ML estimates for known or invented materials (not calculations).

Formula & Symmetry & Case & Theory & Remark & Result \\
\hline
InAlAs (In fraction 0.3125)/AlAsP (P fraction 0.375) heterojunction on AlAs$_{0.6875}$Sb$_{0.3125}$(001) & - & - & ML-HSE06+SOC & this method failed a lab check & CBM of AlAs$_{0.625}$P$_{0.375}$ relative to In$_{0.3125}$Al$_{0.6875}$As -0.39 eV \\
glassy C$_{96}$H$_{4}$ (at.%, 2.440 g/cc) & - & - & ML-r²SCAN+rVV10 & a learned potential made the glass & modulus of elasticity 337 GPa \\
RhSi/c-BN(110) metal-semiconductor junction & - & - & ML-r²SCAN with HSE06 band edges & this method failed a lab check & electron barrier height 2.79 eV \\
glassy (MgO)$_{0.554}$(TiO$_{2}$)$_{0.316}$(K$_{2}$O)$_{0.09}$(Al$_{2}$O$_{3}$)$_{0.04}$ & - & - & ML-r²SCAN with HSE06's shift & a learned potential made the glass; this method failed a lab check & estimated optical gap E$_{opt}$ from Tauc extrapolation 4.65 eV \\
glassy (ZnO)$_{0.72}$(SnO$_{2}$)$_{0.21}$(HfO$_{2}$)$_{0.07}$ & - & - & ML-r²SCAN+rVV10 & a learned potential made the glass & ΔE$_{f}$ -1.81 eV/atom \\
InAlAs (In fraction 0.5)/InAlAs (In fraction 0.5625) heterojunction on InP(001) & - & - & ML-HSE06+SOC & this method failed a lab check & VBM of In$_{0.5}$Al$_{0.5}$As relative to In$_{0.5625}$Al$_{0.4375}$As -0.05 eV \\
Sr(111) on MgO(110) (rock salt structure) & - & - & ML-r²SCAN+rVV10 with HSE06 band edges & - & electron barrier height 2.16 eV \\
Ba2ZrW2N6 & R-3m & (11-20) surface, from the bulk band edges & ML-DFT (r2SCAN) & - & E$_{vac}$ − E$_{VBM}$ 4.03 eV \\